Estimates, from a fitted model

# ML-estimated band gap [eV]; ML-estimated formation enthalpy [eV/atom]; ML-estimated elastic modulus E [GPa]; ML-estimated T_m [K]; ML-estimated Debye temperature θ_D [K]
Ag2As2H2O7, 3.16, -1.08, 41.0, 710, 246
Rh0.5695Ni0.1005S2, 1.02, -0.47, 132, 1200, 382
BaLaAgS3, 2.67, -1.91, 69, 1600, 244
RbHfCuSe3, 1.08, -1.26, 53, 1300, 188
YbH2CO5, 4.25, -2.08, 89, 1000, 397
In2Ni0.7Mg0.3O4, 3.01, -1.88, 169, 2000, 434
CaTa2HgO7, 3.47, -2.71, 182, 1700, 369
BaCu2Ge0.3Si0.7S4, 2.84, -1.07, 77, 1300, 313
RbCu2BBr2O3, 2.87, -1.51, 33.8, 970, 202
CsZnI3, 4.00, -1.21, 14.8, 700, 105
Cu3Cd2Ga3S8, 2.18, -0.73, 78, 1300, 294
KFe3S5, 0.84, -0.73, 33.9, 1100, 236
Na0.38K0.62Ag2PS4, 2.90, -0.58, 38.9, 970, 226
Tl2Cd3Te4, 1.30, -0.40, 32.9, 960, 129
Ba6Al4B14O9.9S23.1, 3.81, -1.75, 42.1, 1100, 275
K2Zn2S3, 3.72, -1.24, 47.0, 1300, 277
Tb5As2S9Cl3, 2.38, -1.75, 61, 1300, 253
Ca10Ti16(La2O17)3, 3.36, -3.51, 219, 2000, 572
CoC2(ON)2, 3.86, -0.49, 52, 790, 350
Bi8Se11Br2, 0.77, -0.37, 41.0, 980, 156
Tb4Zr(SeO)4, 1.20, -3.00, 118, 2000, 295
rhombohedral Ag3In0.07Sb0.93S3 [R3c], 1.93, -0.21, 18.1, 770, 128
LiK3V0.9Ti0.1Te4, 1.19, -0.95, 16.0, 880, 137
RbPt2I5, 1.41, -0.57, 18.5, 740, 105
Ho3GaGeS8, 2.61, -1.64, 87, 1500, 294
Te3Sb, 0.48, -0.08, 38.3, 730, 151
TbTa0.85Nb0.15O4, 4.56, -3.54, 189, 2200, 417
KRb2NdBr6, 4.87, -2.12, 17.1, 970, 131
trigonal Fe0.17ZrS1.2Se0.8 [P-3m1], 0.77, -1.58, 67, 1500, 254
Cu2Ge0.88S4Sn0.12Zn, 2.03, -0.58, 90, 1300, 342
La4Ge3Se0.6S5.4O6, 3.21, -2.37, 87, 1500, 304
CsCd4Au9Se18, 1.17, -0.27, 35.9, 880, 146